Machine-learning estimates, not calculations

rutile GeO2 (P42/mnm), Ni on Ge's site next to interstitial H
functional: ML-HSE06 hybrid DFT
binding energy Eb for Ni_Ge′′ + Hᵢ• -> (Ni_Ge-Hᵢ)′ (isolated defects minus complex): 1.54 eV

θ-Al₂O₃ (C2/m, no. 12), pair made of interstitial Al and a vanadium interstitial
functional: ML-estimated HSE06 hybrid DFT
remark: shallow levels aren't counted
transition level ε(0/-1) measured down from the CBM: 0.09 eV

wurtzite AlN (P6₃mc, no. 186), pair made of a La dopant on an Al site and a K interstitial
functional: ML-predicted HSE06 hybrid DFT
binding energy Eb for Fermi energy at mid-gap (isolated defects minus complex): 0.26 eV

monoclinic ZrO2 (P21/c), interstitial Cl next to interstitial F
functional: ML-estimated HSE06 hybrid DFT
remark: shallow levels aren't counted
transition level ε(0/-1) measured from the VBM: 2.78 eV